Estimated by a model fitted to DFT

- SiC (P63mc), As migration by the interstitial mechanism, 4H, charge -1: estimated HSE06 migration energy 1.76 eV
- fluorite-type NiSi2, Al_Si + V_Si complex: ML-estimated r2SCAN rate-limiting migration barrier 1.74 eV
- rutile GeO2, Ca interstitial, q = +2: ML-predicted r2SCAN migration barrier 0.45 eV
- ZrO2 (P42/nmc), diffusing Cr interstitials, q = 0, tetragonal: ML-r2SCAN migration barrier 2.13 eV
- polar orthorhombic HfO2, interstitial Co atom in charge state +1: ML-r2SCAN migration energy 2.19 eV
- Si2N2O, Pd interstitial in the +2 charge state, orthorhombic: ML-r2SCAN migration energy 0.76 eV
- GaP (F-43m), Na_int in the +1 charge state, zinc-blende: ML-estimated HSE06 diffusion barrier 1.04 eV
- fluorite-type CoSi2, Lu_Co bound to a nearest-neighbour Co vacancy: estimated r2SCAN diffusion barrier 2.67 eV
- Si (Fd-3m), vacancy-mediated I_Si (V_Si partner) in the +2 charge state, diamond-cubic: surrogate r2SCAN kinetic barrier to long-range diffusion 1.87 eV
- BeO (P63mc), vacancy-mediated lanthanum diffusion, wurtzite, on Be's site, paired with a vacancy of Be, charge -1: estimated r2SCAN diffusion barrier 2.59 eV
- SiO2 (P3221), vacancy-assisted Se on O sites (with V_O) in the +2 charge state, α-quartz: ML-r2SCAN migration energy 3.94 eV
- ZnSe, Ge_i carrying total charge 0, zinc-blende: surrogate HSE06 diffusion barrier 0.67 eV
- BAs, interstitial N atoms in the -3 charge state, zinc-blende: ML-HSE06 long-range migration barrier 1.81 eV
- YOF (R-3m), Ti_Y-V_Y pair, q = -2, rhombohedral: ML-predicted HSE06 kinetic barrier to long-range diffusion 3.06 eV
- germanium, Ta(Ge) diffusing via V(Ge) in the +2 charge state: ML-estimated r2SCAN rate-limiting migration barrier 1.66 eV
- GaAs, -2 state of C_As–V_As pair, zinc-blende: surrogate HSE06 rate-limiting migration barrier 2.53 eV
- zinc-blende CdTe, vacancy-assisted Ti on Cd sites (with V_Cd) in charge state 0: ML-estimated HSE06 migration barrier 1.34 eV
- MgO (Fm-3m), vacancy-mediated Ni diffusion, rock-salt, on Mg's site, paired with a vacancy of Mg, charge 0: surrogate r2SCAN migration barrier 2.5 eV
- HfZrO4 (Pc), interstitial Cr atom, q = +1, ordered ferroelectric: ML-r2SCAN long-range migration barrier 2.26 eV
- rock-salt TiN, I on the Ti site paired with a Ti vacancy: ML-predicted r2SCAN migration enthalpy 4.07 eV
- In2O3 (Ia-3), Mo_int(+3), bixbyite: ML-r2SCAN kinetic barrier to long-range diffusion 1.74 eV
- ZnTe (F-43m), Br migration by the interstitial mechanism, zinc-blende, charge -1: estimated r2SCAN kinetic barrier to long-range diffusion 0.94 eV
- Y2O3 (Ia-3), Hf migration by the interstitial mechanism, bixbyite, charge +2: ML-r2SCAN hopping barrier for long-range diffusion 2.06 eV
- ZnO, Te on interstitial sites [+2], wurtzite: ML-estimated r2SCAN long-range migration barrier 0.82 eV